Estimates, from a fitted model

For each compound: ML-estimated Debye characteristic temperature [K]; ML-estimated bulk modulus [GPa]
LuOs3Si2 323, 235
K2Ga0.3In0.7P2 (P21/c) 229, 26.0
AlCoCrFePt 332, 180
Cr0.8Fe1.2As 347, 131
CuNiF4 409, 92
Ti2SnSi (No. 194) 415, 118
Na2PdH6 321, 18.8
RuSc3C 405, 119
LaCdCu4 259, 90
InGa3 193, 52
Cu1.18Mn0.498Os0.332As0.99 246, 107
ZrIn0.316As1.264Se0.39 278, 83
TbCrSi2Ru3 387, 176
LuInPd2 231, 118
ZrTiMo 272, 135
CePt2 223, 159